Surrogate-model predictions for real and hypothetical materials:

ML-DFT-HSE06 run on Sc3Ta4H3N3 (C2/m, No. 12) finished: estimated energy band gap = 0.0 eV
ML-DFT-r2SCAN run on HfV2Fe9 (R-3m, No. 166), neutral v_V defect, V-rich limit finished: defect formation energy = 2.6 eV
ML-DD-RSH-CAM run on Gd2Ge2O7 (C2/m, No. 12), V_Gd defect (remark: further charges may be stable) finished: charge-state transition level (+1/0) referenced to the VBM = 2.6 eV
ML-DFT-r2SCAN run on NiZrO3 (P21/c, No. 14) finished: E_form = -2.7 eV per atom
ML-r²SCAN+rVV10 run on Ca3AlSb3 (Cmce), neutral Ca vacancy, Ca-rich finished: defect formation energy = 3.7 eV
ML-HSE06+D3 run on CsAg2Sb (Fm-3m, No. 225) finished: estimated energy band gap = 1.0 eV
ML-DFT-HSE06 run on AgCuF3 (P21/c) finished: optical dielectric constant = 2.9
ML-HSE06 with spin–orbit coupling run on junction between InAs and CdS0.5Se0.5, strained to GaSb (110) (remark: this method failed a lab check) finished: valence band offset Ev(InAs) − Ev(CdS0.5Se0.5) = 1.0 eV
ML-DFT-r2SCAN run on Sc2Mn2In (Cmmm) finished: E_form = -0.2 eV per atom
ML-HSEsol run on Ca2AsCl (I41/amd) (remark: without LO-TO splitting) finished: highest-frequency Γ mode without LO–TO splitting = 243 cm^-1
ML-DFT-r2SCAN run on Co3PN (Cmcm), N and P on each other's sites, charge: 0 finished: defect formation energy E_form of a closely spaced antisite pair = 3.4 eV
ML-r²SCAN+rVV10 run on C (P63/mmc, No. 194), single indium impurity atom finished: solution energy E_sol (elemental solute reference) = 7.6 eV